formula & theory & remark & low-frequency dielectric constant \\
\hline
amorphous B66Ti23Y11 oxide & ML-r2SCAN meta-GGA & a learned potential made the glass & 8.9 \\
melt-quenched amorphous Sr–Hf–O–N (24.7 at.% Sr, 17.9 at.% Hf, 51.7 at.% O and 5.7 at.% N) & ML-r2SCAN meta-GGA & a learned potential made the glass & 14.8 \\
melt-quenched amorphous Hf–Mg–La–O (27.6 at.% Hf, 7.2 at.% Mg, 1.1 at.% La and 64.1 at.% O) & ML-r2SCAN meta-GGA & a learned potential made the glass & 18.3 \\
amorphous Ge64Ta36 oxide & ML-r2SCAN meta-GGA & a learned potential made the glass & 9.7 \\